Ir(111)/monolayer Bi2Te3 contact by ML-r2SCAN+rVV10 with HSE06 band edges (remark: this method failed a lab check) -> n-type SBH -0.59 eV
Sb(01-12)/monolayer Bi2Te3 contact by ML-r2SCAN+rVV10 with HSE06 band edges (remark: this method failed a lab check) -> n-type SBH -0.62 eV
As(0001)/monolayer SnS contact by ML-r2SCAN+rVV10 with HSE06 band edges (remark: this method failed a lab check) -> n-type SBH 1.24 eV
Hf(0001)/monolayer PtS2 contact by ML-r2SCAN+rVV10 with HSE06 band edges (remark: this method failed a lab check) -> n-type SBH 1.85 eV